Output of a DFT surrogate (not first-principles results).

Calculations on LaBi2NiO6 (lanthanum bismuth nickel oxide) [R3] with ML-r2SCAN+U yield an electron mass (in the ab plane) of 5.0 m_e. With ML-r2SCAN shifted to the HSE06 gap, we obtain for K6CuSi2O8 [P-1] a birefringence at 589 nm of 0.081. With ML-r2SCAN shifted to the HSE06 gap, we obtain for Na3AcO3 (sodium actinium oxide) [P-1] an efficiency of an ideal solar cell 0.5 μm thick by direct absorption of 1.5 %. Calculations on Ag2MgSnTe4 (silver magnesium tin telluride) [I-42m] with ML-r2SCAN+rVV10 yield a hole mass (along c) of 0.63 m_e. With ML-r2SCAN+U, we obtain for MnMo2O5 [P42/nbc] a vibrational free energy (600 K) of -44 meV/atom. Calculations on Rb2CeTe3 (rubidium cerium telluride) [C2/m] with ML-r2SCAN+rVV10 shifted to the HSE06 gap yield a refractive index at long wavelengths of 2.55. With ML-r2SCAN, we obtain for Cu10Ir2O17 (copper iridium oxide) [Pnma] a size of the spin polarisation at Fermi level of 6.4 %. Calculations on Ba4Sn4IrPd3 intermetallic [P3m1] with ML-r2SCAN yield a mean interband ε2 from 800 to 2500 nm of 20.8.